Approximate values from a learned model for known or invented materials (not simulated directly).

[ML-r2SCAN] (110)-oriented KBa₂BiO₅ surface in Immm: surface energy per unit area = 0.6 J/m^2
[ML-r2SCAN] Lu2PtSi2 in C2/m, (100) surface: surface energy per unit area = 1.5 J/m^2
[ML-r2SCAN] (303̄1)-oriented LaPdSn₃ surface in P6₃/mmc: surface energy per unit area = 0.7 J/m^2
[ML-r2SCAN] (211)-oriented Cd₃(BiO₃)₂ surface in Pnnm: surface energy per unit area = 0.6 J/m^2